# ML estimates for possibly hypothetical materials (not simulated directly)

ML-r2SCAN+rVV10 run on non-crystalline Si-Y-Al-O-N (cation ratio Si:Y:Al = 70:21:9, N/(N+O) = 0.3) (remark: a learned potential made the glass) finished: average cation coordination number = 4.52
ML-r²SCAN run on orthorhombic La3Ag in Pmmm finished: density of states at the Fermi energy = 1.20 per eV per atom
ML-r²SCAN run on Ba2Ga2Fe3Sn2Pt in P-4m2 finished: ε_2^inter(1.5 eV) = 23.4
ML-r2SCAN+U run on monoclinic Na6Mg3Mn3Mo2O18 in P2/m finished: predicted minimum direct energy gap = 1.57 eV